Surrogate-model predictions

anatase O2Ti in I41/amd, Sn_{Ti}-Mg_{Ti} pair by ML-HSE06 => pairing energy for neutral defects (energy cost of separating the pair) 0.15 eV
MgO, Y_{Mg}-N_{O} pair by ML-HSE06 => pairing energy for (N_{O}-Y_{Mg})[2+] from N_{O}[+] + Y_{Mg}[+] (energy cost of separating the pair) -0.49 eV